Estimates, from a fitted model

# ML-estimated forbidden gap [eV]
Rb<sub>0.94</sub>Cs<sub>0.06</sub>BrO<sub>3</sub> is 5.31
CsZn3.9Cd0.1In5Te12 is 1.60
Ba<sub>2</sub>GeSb<sub>4</sub>S<sub>2.5</sub>Te<sub>7.5</sub> [No. 135] is 0.73
AgGa<sub>5</sub>Se<sub>8</sub> is 1.93
CdCs<sub>6</sub>I<sub>20</sub>Ti<sub>3</sub> is 1.03
BeGa<sub>2</sub>Se<sub>6</sub>Si [No. 146] is 2.86
Te<sub>0.9</sub>Se<sub>0.1</sub> is 0.47
Ag<sub>9</sub>Na<sub>4</sub>S<sub>12</sub>Sb<sub>4</sub> is 2.00
Ce<sub>0.95</sub>P<sub>3</sub>Y<sub>0.05</sub>Zn<sub>3</sub> [No. 194] is 0.44
W<sub>0.98</sub>Te<sub>0.02</sub>O<sub>6</sub> is 3.07
Ta5In6Ge3Te11 is 0.22
AgInS<sub>4</sub>Sn is 1.57
MnIn2PbS4.5O0.5 is 1.70
BGa<sub>2</sub>O<sub>12</sub>P<sub>3</sub> is 6.95
ZnO<sub>0.97</sub>Sb<sub>0.03</sub> [No. 186] is 3.04
Ga<sub>5</sub>KTe<sub>8</sub> [No. 111] is 1.32
Ag<sub>3</sub>Br<sub>4</sub>H is 2.91
AlGaHg<sub>5</sub>Te<sub>8</sub> is 0.75
Al4Cd3InAs3S6 is 2.31
Sr<sub>0.1</sub>Ba<sub>0.9</sub>O is 4.16
MnO<sub>0.02</sub>S<sub>1.98</sub> is 2.01
TiSn<sub>0.1</sub>Mn<sub>1.9</sub>O<sub>4</sub> is 2.37
InLiO<sub>4</sub>Sn is 3.84
BaGeIn2Se6 is 2.11
Ag<sub>2</sub>BrF<sub>9</sub>Re<sub>2</sub> is 2.48
Cs0.84Rb0.16SnI3 is 1.32
Ba1.13Ca0.75Ta15O32 is 0.38
Ag2Sn0.95Pb0.05Se3 is 0.85
Cs<sub>2</sub>SnI<sub>0.5</sub>Cl<sub>5.5</sub> is 3.48
Ag<sub>2</sub>Sn<sub>0.94</sub>Ge<sub>0.06</sub>FeS<sub>4</sub> [No. 7] is 1.53
KHgAsSe3 is 1.87
C<sub>4</sub>Se<sub>5</sub>Te [No. 7] is 2.15